Estimates, from a fitted model

Columns: ML-estimated electron work function [eV]; ML-estimated modulus of rigidity [gigapascals]; ML-estimated thermal conductivity [W/(cm K)]; ML-estimated Debye temperature θ_D [K]; ML-estimated bulk modulus B [GPa]
AgYb2TeBr9 5.21, 7.4, 0.0046, 121, 17
CuSbP2Se6 5.22, 12.8, 0.015, 176, 30
Zn0.25Cu1.75O 5.26, 16.2, 0.024, 221, 110
Cd2GeS4 5.37, 18.1, 0.018, 236, 44
PbBi0.2Sb1.8Te4 5.05, 20.0, 0.009, 165, 39
RuHo4O8 4.66, 75, 0.021, 405, 160
Ca0.99Ce0.01Ni6 4.08, 65, 0.43, 409, 140
Ni3Te2As2O14 6.13, 60, 0.046, 452, 120
Mn2BaO4 4.16, 57, 0.023, 401, 110
Ce3Al4Si6 3.78, 42.9, 0.17, 356, 80
La0.73Sr0.27B6 2.51, 133, 0.60, 777, 170
As2C12H21Se2 4.85, 4.29, 0.022, 225, 9
Y2Sb2Rh 3.76, 41.4, 0.053, 260, 80
ZnHoCe 2.98, 20.5, 0.076, 169, 41
Bi5C2N2ClO6 4.99, 27.3, 0.012, 222, 63
ScLaS3 4.37, 37.5, 0.018, 330, 79
Rh5Si3 4.63, 84, 0.11, 378, 220
Li2Zn1.57Sn0.43 3.45, 29.4, 0.40, 339, 42
NaSi2AgN2O2 5.02, 51, 0.036, 488, 100
ZrO0.7Se1.3 4.76, 38.8, 0.038, 287, 77
Gd8Nb4Pd 3.22, 21.6, 0.040, 174, 57
Tb0.05Ho0.95 3.18, 26.2, 0.09, 187, 42
CoCSN 5.06, 29.0, 0.076, 329, 49
AlEr2LaS6 4.76, 35.1, 0.012, 295, 77
AlGeAsH6I3 4.77, 5.5, 0.014, 144, 10
Al5Ba 3.16, 34.5, 0.27, 376, 55
MoC2 5.00, 249, 0.9, 894, 350
CoTi3O6 4.35, 75, 0.025, 604, 180
BiSbH9Br3O3 4.80, 8.2, 0.0071, 185, 16
La1.3Sr1.7Mn2O7 3.99, 76, 0.071, 461, 140
Ir0.9Gd0.1 4.62, 151, 0.30, 321, 280
B5.87La0.6Pr0.4 2.61, 132, 0.77, 742, 170